Approximate values from a learned model for possibly hypothetical materials:

a-GeSbS (atomic ratio Ge:Sb:S = 19:51:30) was studied in ML-r²SCAN+rVV10 (remark: a learned potential made the glass), where its modulus of elasticity in tension equals 31.4 GPa.
Within ML-r²SCAN+rVV10, a-W–La–Zr–Ti–O (13.8 at.% W, 11.3 at.% La, 3.4 at.% Zr, 2.1 at.% Ti and 69.4 at.% O) (remark: a learned potential made the glass) is found to have a modulus of elasticity in tension of 58 GPa.
Within ML-r²SCAN+rVV10, a-GaSi (atomic ratio Ga:Si = 38:62) (remark: a learned potential made the glass) is found to have a modulus of elasticity in tension of 98 GPa.
a-Al–Ge–Si–Nb–O (12.8 at.% Al, 8.3 at.% Ge, 7.9 at.% Si, 5.5 at.% Nb and 65.5 at.% O) was studied in ML-r²SCAN+rVV10 (remark: a learned potential made the glass), where its modulus of elasticity in tension equals 76 GPa.
Within ML-r2SCAN, amorphous W70P22B8 (remark: a learned potential made the glass; the modulus is about 15% above a fully relaxed glass's) is found to have a modulus of elasticity in tension of 226 GPa.
a-Sn–Zn–Ga–O (13.9 at.% Sn, 13.1 at.% Zn, 12.7 at.% Ga and 60.2 at.% O) was studied in ML-r²SCAN+rVV10 (remark: a learned potential made the glass), where its modulus of elasticity in tension equals 116 GPa.
Within ML-r²SCAN+rVV10, a-NbGeTeSe (atomic ratio Nb:Ge:Te:Se = 14:52:15:19) (remark: a learned potential made the glass) is found to have a modulus of elasticity in tension of 49.0 GPa.
Within ML-r²SCAN+rVV10, a-La–Ba–O (35.1 at.% La, 6.2 at.% Ba and 58.8 at.% O) (remark: a learned potential made the glass) is found to have a modulus of elasticity in tension of 65 GPa.
a-Sn–Al–Zn–O (28.8 at.% Sn, 3.5 at.% Al, 2.4 at.% Zn and 65.3 at.% O) was studied in ML-r²SCAN+rVV10 (remark: a learned potential made the glass), where its modulus of elasticity in tension equals 131 GPa.
amorphous Ta68Al20Mg12 oxide was studied in ML-r²SCAN+rVV10 (remark: a learned potential made the glass), where its modulus of elasticity in tension equals 100 GPa.
Within ML-r²SCAN+rVV10, a-Si–Zr–O (23 at.% Si, 10.3 at.% Zr and 66.7 at.% O) (remark: a learned potential made the glass) is found to have a modulus of elasticity in tension of 71 GPa.
Within ML-r2SCAN, amorphous WFe alloy (atomic ratio W:Fe = 65:35) (remark: a learned potential made the glass; the modulus is about 15% above a fully relaxed glass's) is found to have a modulus of elasticity in tension of 198 GPa.